Na<sub>3</sub>BeF<sub>5</sub> in I4/mcm, (3 1 0) face by ML-r²SCAN -> ionization potential (IP) 7.0 eV
scandia in R-3c, (0001) face by ML-r²SCAN -> ionization potential (IP) 5.0 eV
Cs<sub>2</sub>BaI<sub>4</sub> in C2, (1 3 1) face by ML-r2SCAN+rVV10 -> ionization potential (IP) 5.7 eV
La<sub>2</sub>YB<sub>3</sub>Te<sub>3</sub>O<sub>18</sub> in P-31c, (0001) face by ML-r²SCAN -> ionization potential (IP) 5.4 eV
Ca<sub>2</sub>HfO<sub>4</sub> in P-62m, (10-10) face by ML-r²SCAN -> ionization potential (IP) 5.8 eV
BaSrAgSb in F-43m, (1 0 0) face by ML-r2SCAN+rVV10 -> ionization potential (IP) 3.2 eV
KSb(BO<sub>3</sub>)<sub>2</sub> in Pa-3, (1 0 0) face by ML-r²SCAN -> ionization potential (IP) 6.1 eV
BaFe2S4 in I4/m, (100) surface by ML-r²SCAN -> ionization potential (IP) 5.8 eV
K<sub>2</sub>Pt<sub>3</sub>SnSe<sub>6</sub> in P-3m1, (0001) face by ML-r2SCAN+rVV10 -> ionization potential (IP) 3.5 eV
KTaWMoTe<sub>6</sub> in P-6, (13-40) face by ML-r2SCAN+rVV10 -> ionization potential (IP) 4.4 eV
MgMnZn<sub>2</sub>Te<sub>4</sub> in I-42m, (1 0 2) face by ML-r²SCAN -> ionization potential (IP) 5.6 eV
Sm<sub>3</sub>AlO<sub>6</sub> in R-3, (21-31) face by ML-r2SCAN+U+rVV10 (remark: 4f levels left out) -> ionization potential (IP) 5.2 eV
KTlYInSe<sub>4</sub> in P2/m, (0 0 1) face by ML-r²SCAN -> ionization potential (IP) 3.8 eV
K<sub>2</sub>PtTe<sub>2</sub> in Cmc2<sub>1</sub>, (3 1 0) face by ML-r2SCAN+rVV10 -> ionization potential (IP) 3.7 eV
ordered Sr<sub>0.125</sub>Ca<sub>0.875</sub>O in P3m1, (11-20) face by ML-r²SCAN -> ionization potential (IP) 3.9 eV
zinc(II) selenide in P6<sub>3</sub>/mmc, (10-10) face by ML-r2SCAN+rVV10 -> ionization potential (IP) 5.7 eV
POBrF<sub>2</sub> in Pnma, (1 0 1) face by ML-r2SCAN+rVV10 -> ionization potential (IP) 8.0 eV
KTeAg in Pnma, (0 1 0) face by ML-r2SCAN+rVV10 -> ionization potential (IP) 4.2 eV
potassium rhodizonate (KC<sub>3</sub>O<sub>3</sub>), (1 3 3) face by ML-r2SCAN+rVV10 -> ionization potential (IP) 5.1 eV
Ba<sub>3</sub>Pb<sub>2</sub>ThO<sub>9</sub> in P-3m1, (01-12) face by ML-r²SCAN -> ionization potential (IP) 5.3 eV
CaSnTeO<sub>6</sub> in P312, (0001) face by ML-r²SCAN -> ionization potential (IP) 5.6 eV
Rb6Ge4PbI16 in P21, (100) surface by ML-r2SCAN+rVV10 -> ionization potential (IP) 5.6 eV
Ag<sub>2</sub>HgGeS<sub>4</sub> in I-42m, (0 0 1) face by ML-r²SCAN -> ionization potential (IP) 5.3 eV
SrCu2GeS4 in I-42m, (001) surface by ML-r2SCAN+rVV10 -> ionization potential (IP) 5.4 eV